# Approximate values from a learned model

SrGa₄(112)/Lu₂Si₂O₇(110) interface; ML-r²SCAN+rVV10 with HSE06 band edges (remark: this method failed a lab check); Schottky barrier to the conduction band: 1.96 eV
Cu(100)/ScTaO₄(110) interface; ML-r²SCAN+rVV10 with HSE06 band edges (remark: this method failed a lab check); Schottky barrier to the conduction band: 1.74 eV
Hf₂Si(001)/CaAgAs(101̄0) interface; ML-r²SCAN+rVV10 with HSE06 band edges (remark: this method failed a lab check); Schottky barrier to the conduction band: -0.09 eV
Cr₃C(001)/CaNb₂O₆(100) interface; ML-r²SCAN+rVV10 with HSE06 band edges (remark: this method failed a lab check); Schottky barrier to the conduction band: 0.79 eV
Co₂FeAl(100)/Cu₂ZnGeS₄(110) interface; ML-r²SCAN+rVV10 with HSE06 band edges (remark: this method failed a lab check); Schottky barrier to the conduction band: 0.74 eV
R-3m Bi(0001) on Pbcn Rh2O3(001); ML-r²SCAN+rVV10 with HSE06 band edges (remark: this method failed a lab check); Schottky barrier to the conduction band: 0.96 eV
Na(100)/MgSiAs₂(001) interface; ML-r²SCAN+rVV10 with HSE06 band edges (remark: this method failed a lab check); Schottky barrier to the conduction band: 0.68 eV
Ag(111)/AlGa₃N₄(010) [wurtzite (11-20)] interface; ML-r²SCAN+rVV10 with HSE06 band edges (remark: this method failed a lab check); Schottky barrier to the conduction band: 1.55 eV
RuO₂(101)/monoclinic HfO₂(101̄) interface, fit 2; ML-r²SCAN+rVV10 with HSE06 band edges (remark: this method failed a lab check); Schottky barrier to the conduction band: 3.30 eV
Al(110)/Li₃Sb(100) interface, fit 2; ML-r²SCAN+rVV10 with HSE06 band edges (remark: this method failed a lab check); Schottky barrier to the conduction band: 0.67 eV
NbPd₃(001)/Cu₂MgSiSe₄(110) interface; ML-r²SCAN+rVV10 with HSE06 band edges (remark: this method failed a lab check); Schottky barrier to the conduction band: 1.00 eV
Au(100)/trigonal GeO₂(101̄0) interface; ML-r²SCAN+rVV10 with HSE06 band edges (remark: this method failed a lab check); Schottky barrier to the conduction band: 2.44 eV
P-62m TaN(11-20) on P-3m1 Ba3MgNb2O9(0001); ML-r²SCAN+rVV10 with HSE06 band edges (remark: this method failed a lab check); Schottky barrier to the conduction band: 3.31 eV
Au(110)/AgGaTe₂(101) interface; ML-r²SCAN+rVV10 with HSE06 band edges (remark: this method failed a lab check); Schottky barrier to the conduction band: 0.61 eV
AuZn(110)/CdO(100) interface, fit 2; ML-r²SCAN+rVV10 with HSE06 band edges (remark: this method failed a lab check); Schottky barrier to the conduction band: -0.87 eV
Pb(110)/ZnGeP₂(110) interface; ML-r²SCAN+rVV10 with HSE06 band edges (remark: this method failed a lab check); Schottky barrier to the conduction band: 1.25 eV
Ta₂GaC(0001)/SrTiO₃(100) interface; ML-r²SCAN+rVV10 with HSE06 band edges (remark: this method failed a lab check); Schottky barrier to the conduction band: 0.18 eV
ZrW₂(111)/ScAlN₂(100) [wurtzite (11-20)] interface; ML-r²SCAN+rVV10 with HSE06 band edges (remark: this method failed a lab check); Schottky barrier to the conduction band: 1.58 eV
Pm-3m NdZn(110) on F-43m BAs(100); ML-r²SCAN+rVV10 with HSE06 band edges (remark: this method failed a lab check; 4f levels left out); Schottky barrier to the conduction band: 1.27 eV
VB₂(101̄1)/Sn₂S₃(001) interface; ML-r²SCAN+rVV10 with HSE06 band edges (remark: this method failed a lab check); Schottky barrier to the conduction band: 0.41 eV
NbAs(103)/ZnAl₂O₄(110) interface, fit 4; ML-r²SCAN+rVV10 with HSE06 band edges (remark: this method failed a lab check); Schottky barrier to the conduction band: 2.44 eV
hexagonal La(0001)/LaAsTe(101) interface; ML-r²SCAN+rVV10 with HSE06 band edges (remark: this method failed a lab check); Schottky barrier to the conduction band: -0.05 eV
Ni₃B(010)/trigonal La₂O₃(0001) interface; ML-r²SCAN+rVV10 with HSE06 band edges (remark: this method failed a lab check); Schottky barrier to the conduction band: 2.01 eV
ScPt(110)/KLaTe₂(101̄4) interface; ML-r²SCAN+rVV10 with HSE06 band edges (remark: this method failed a lab check); Schottky barrier to the conduction band: 0.46 eV